{"formula": "ZrW2 on ZnS(110)", "xc": "ML-DFT-r2SCAN", "interfacial energy [J/m^2]": 0.28}
{"formula": "PtAl2/Si (100) interface", "xc": "ML-DFT-r2SCAN", "interfacial energy [J/m^2]": 1.03}
{"formula": "LaRh2/GaAs (110) interface", "xc": "ML-DFT-r2SCAN", "interfacial energy [J/m^2]": -0.15}
{"formula": "EuSi2/Ga2AsP (001) interface", "xc": "ML-DFT-r2SCAN", "interfacial energy [J/m^2]": -0.24}